Estimated by a model fitted to DFT

| Formula | Case | Functional | Binding energy (positive = bound) for Si_Hf⁰ + Fe_i⁰ → (Si_Hf–Fe_i)⁰ [eV] |
|---|---|---|---|
| monoclinic hafnium oxide | (Si_Hf–Fe_i) defect complex | ML-predicted DFT-HSE06 | 1.25 |